Q: What does ML-r2SCAN+rVV10 give for a neutral Be vacancy (V_Be) in MgZn2Be2Te5 (space group C2, No. 5) (Be-rich)?
A: The E_f is 2.51 eV.

Q: What does an ML model of an optimally tuned hybrid with spin-orbit coupling give for Ba5Te4S (space group I-4m2)?
A: The predicted VBM–CBM gap is 2.76 eV.

Q: What does ML-DFT (r2SCAN) give for Cr2BiAs2PtO11 (space group P3m1, No. 156)?
A: The electron effective mass m* is 1.75 m0.

Q: What does ML-r2SCAN+rVV10 give for two-layer KAlP2S6 (remark: this method failed a lab check)?
A: The work of adhesion is 0.228 J/m^2.

Q: What does ML-DFT (r2SCAN) give for the (021) facet of CsYCdS3 (space group Cmcm, No. 63)?
A: The E_vac − E_VBM is 4.89 eV.

Q: What does ML-r2SCAN+rVV10 give for the ZrSiTe/ML SnSe contact?
A: The unrelaxed work of separation W_sep is 0.36 J/m^2.

Q: What does ML-r2SCAN+rVV10 with HSE06 band edges give for a substitutional Pt impurity at the Al site (Pt_Al) in AlPS4 (space group P-42c, No. 112) (Δμ at the growth limit of lowest defect ΔH_f) (remark: further charges may be stable)?
A: The formation energy (E_F = E_g/2) is 1.65 eV.

Task: estimate the ML model of the study of adsorption in HSE06 (starting from r2SCAN's structures) result for the (110) facet of La2Mg3N4 (space group I4/mmm, No. 139).
Answer: adsorption energy E_ads of H at the HSE06 level -0.85 eV

Q: What does ML-DFT (r2SCAN) give for NbCoP2 (space group P6_3/mmc, No. 194)?
A: The formation energy per atom is -0.79 eV per atom.

Q: What does ML-r2SCAN+rVV10 give for ordered PbZr0.2Ti0.8O3 (space group P2_1/m, No. 11)?
A: The formation energy per atom is -2.62 eV per atom.

Q: What does ML-r2SCAN with HSE06 band edges give for a CaAu5/InAlP2 (001) stack (remark: this method failed a lab check)?
A: The electron barrier height is 1.03 eV.

Task: estimate the ML-DFT (r2SCAN) result for the a-SiO2/a-HfO2 heterostructure with a ternary oxide interlayer of 50 cation% Dy and 50 cation% Ta (remark: a learned potential made the glass; this method failed a lab check; the HfO2 is largely crystalline).
Answer: ΔV_T -0.175 V

Task: estimate the ML-r2SCAN+rVV10 result for monolayer GaTe on NbC(100).
Answer: unrelaxed work of separation W_sep 0.52 J/m^2

Task: estimate the ML-BEEF-vdW, on RPBE's structures result for the (021) facet of Ti4BN3 (space group C2/m, No. 12).
Answer: energy of adsorption E_ad of hydrogen at the BEEF-vdW level -0.23 eV

Task: estimate the ML-DFT (r2SCAN) result for TiGe2 on β-Ga2O3(100).
Answer: γ_int -1.18 J/m^2

Task: estimate the ML-RPBE result for the (01-18) facet of YMg2Au4Al (space group R-3m, No. 166).
Answer: electron work function 3.80 eV